Estimates, from a fitted model

For each compound: ML-estimated linear coefficient of thermal expansion [10⁻⁶/K]; ML-estimated atomic volume [Å^3]; ML-estimated Young's modulus [GPa]; ML-estimated energy of formation [eV/atom]; ML-estimated bulk modulus [GPa]
Cu6Si2Ni [P-62m], 15.7 11.77 160 -0.16 145
Co2Nb2HfTe2O16, 5.4 11.61 210 -2.08 158
RuCr2Ta, 7.5 13.90 290 -0.15 244
PtSr2O3, 9.8 15.16 150 -2.33 117
ScNi2Tl3, 16.8 18.71 100 -0.21 92
MnRu, 9.7 13.37 260 -0.09 193
Ni0.54Zn0.46O, 11.7 9.54 200 -1.50 181
Au0.8Mg0.2, 17.7 16.79 90 -0.28 135
PtGe4 [Ccce], 14.3 17.76 130 -0.21 118
HfCo2Si2, 8.8 13.37 280 -0.72 192
NiAl5Zr2, 12.2 16.61 190 -0.63 113
HfBa2O4, 10.0 16.78 160 -3.52 123